# Properties predicted by machine learning

When Sc5Ru19P12 (space group P-62m) is calculated with ML-r2SCAN, the predicted energy band gap is 0.0 eV.